These calculated values have been blurred a little, so none is exact

polar orthorhombic HfO2, complex of C in place of one O atom and a C atom occupying an O site; approximate HSE06 (remark: the host may rearrange around C_O–C_O(+6); C_O–C_O(+6) may not be converged; a level of C_O–C_O may be missing); binding energy for C_O(+3) + C_O(+3) → C_O–C_O(+6): 2 eV
SiGe, ordered as zinc blende (the real alloy is random), Sb atom occupying a Si site beside substitutional P on the Ge sublattice; approximate HSE06; binding energy (positive if they attract) (P_Ge(+1) + Sb_Si(+1) + e⁻ → P_Ge–Sb_Si(+1)): -0.46 eV
α-quartz SiO2, S_O substitution next to a S_O substitution; approximate HSE06; binding energy with pair and constituents neutral: 0.1 eV
zinc-blende GaSb, H atom at an interstitial site beside a H atom at an interstitial site; approximate HSE06 (remark: the host may rearrange around H_i(-1)); binding energy of the 0 complex: 2.04 eV
wurtzite GaN, In_Ga substitutional defect directly beside a single C atom replacing N; approximate HSE06; neutral-state association energy: 0.08 eV
rutile TiO2 (P42/mnm), F_O substitution paired with niobium on the titanium site; approximate HSE06 (remark: sensitive to the host's soft mode); binding energy of the pair in charge state +2: -0.13 eV
monoclinic Ga2O3, Be_Ga substitutional defect with a single Cl atom replacing O as its nearest neighbour; approximate HSE06; pair binding energy for a Fermi level at the conduction band's bottom: 1.01 eV
α-Al2O3, C_Al-V_Al complex; approximate HSE06 (remark: C_Al–v_Al(-4) may not be converged; v_Al can rearrange into a lower defect); fixed-charge binding energy (q = -4): -0.58 eV
Hf0.5Zr0.5O2 in hafnia's polar orthorhombic form, with Hf and Zr in alternate (001) planes, Sc in place of one Hf atom paired with a vacant O site; approximate HSE06; binding energy of the pair in charge state -3: -0.2 eV
silicon, Al on Si's site next to a vacancy of Si; approximate HSE06; binding energy (positive if they attract) (Al_Si(-1) + v_Si(+1) → Al_Si–v_Si(0)): 1.71 eV
4H-silicon carbide, Si-site Al next to Si-site vanadium; approximate HSE06; binding energy (positive if they attract) (Al_Si(-1) + vanadium_Si(0) → Al_Si–vanadium_Si(-1)): -0.15 eV
B4 ZnO, 1NN complex of Sn at a site normally held by Zn with a vacancy left by a missing Zn atom; approximate HSE06; binding energy for Sn_Zn(+2) + v_Zn(0) → Sn_Zn–v_Zn(+2): 0.98 eV